ML estimates

ML-r²SCAN gives orthorhombic CaNi$_3$Al$_2$ (Pbam) an interband imaginary permittivity ε″ at 1.25 eV of 27. ML-r²SCAN gives monoclinic ZnCu$_3$Si (C2/m) an interband imaginary permittivity ε″ at 1.25 eV of 33. ML-r²SCAN gives cubic BaGa$_4$In (F$\bar{4}$3m) an interband imaginary permittivity ε″ at 1.25 eV of 54. ML-r²SCAN gives hexagonal Zr$_2$Al (P6$_3$/mmc) an interband imaginary permittivity ε″ at 1.25 eV of 23.